Machine-learning estimates, not calculations

Crystal & Symmetry & Case & Method & Remark & Result \\
\hline
θ-Al2O3 & - & +4 state of W in interstitial configuration & ML-HSE06 & - & diffusion barrier 1.8 eV \\
wurtzite BeO & P63mc & single P atom replacing O adjacent to the Te_O substitutional defect & ML-HSE06 & - & binding energy of the pair in charge state +5 -0.65 eV \\
SiGe, ordered as zinc blende (the real alloy is random) & - & C_Si-N_i complex & ML-predicted HSE06 & - & binding energy (positive if they attract) (C_Si(0) + N_i(0) → C_Si–N_i(0)) 0.83 eV \\
diamond cubic Si & Fd-3m & Ba on Si's site next to interstitial vanadium (V, which isn't a vacancy) & ML-hybrid DFT (HSE06) & - & E_bind (energy cost of separating the pair) for Ba_Si⁺¹ + vanadiumᵢ⁺¹ -> (Ba_Si–vanadiumᵢ)⁺² 1.16 eV \\
4H-SiC & P63mc & complex of a Br_Si substitution and a N_Si substitution & surrogate HSE06 & shallow levels aren't counted & ε(0/-1) − E_V 2.7 eV \\
BN & F-43m & one Ga atom in place of a host B atom in the first coordination shell of one Ga atom in place of a host B atom & estimated HSE06 & - & association energy for Ga_B(-1) + Ga_B(0) → Ga_B–Ga_B(-1) -0.08 eV \\
Hf0.5Zr0.5O2 in hafnia's polar orthorhombic form, with Hf and Zr in alternate (001) planes & - & Sb on Hf's site next to Sr on Hf's site & ML-estimated HSE06 & - & energy gain upon Sb_Hf(+1) + Sr_Hf(+1) → Sb_Hf–Sr_Hf(+2) 0.15 eV \\
rutile GeO2 & - & nearest-neighbor pair of Zr substituting for Ge and Al replacing a Ge atom & estimated HSE06 & - & binding energy with pair and constituents neutral 0.12 eV \\
o-HfO$_{2}$ & #29 & substitutional B on the Hf site paired with vanadium in an interstitial position & estimated DFT-HSE06 & shallow levels aren't counted & E(+/0) - E$_{VBM}$ 3.6 eV \\
cubic Y2O3 & Ia-3 & 1NN complex of Ag on the Y sublattice with Zr substituting for Y & surrogate HSE06 & - & binding energy associated with Ag_Y(0) + Zr_Y(+1) → Ag_Y–Zr_Y(+1) 0.29 eV \\
α-quartz SiO2 & - & complex of a single F interstitial and interstitial O at nearest-neighbour separation & surrogate HSE06 & shallow levels aren't counted & 0/-1 level below the conduction band minimum 4.74 eV \\
monoclinic ZrO2 & - & 1NN complex of the Sn-on-Zr substitution with the F_i defect & ML-estimated HSE06 & - & binding energy, neutral complex from neutral partners 0.06 eV \\
hexagonal GaN & - & N substituting for Ga in the first coordination shell of O on the N sublattice & ML-HSE06 & shallow levels aren't counted & +2/+1 thermodynamic level (from VBM) 0.85 eV \\
BAs & - & Nb_int [+1], zinc-blende & ML-r2SCAN & - & kinetic barrier to long-range diffusion 1.9 eV \\
cubic Sc2O3 & - & Ga at a Sc site next to substitutional Mo on the Sc sublattice & estimated HSE06 & - & binding energy for E_F pinned at mid-gap 0.14 eV \\
tetragonal SrTiO3 & I4/mcm & complex of a Ge atom occupying a Sr site and interstitial Na & ML-HSE06 & shallow levels aren't counted & charge transition level (+3/+1) below the conduction band minimum 1.09 eV \\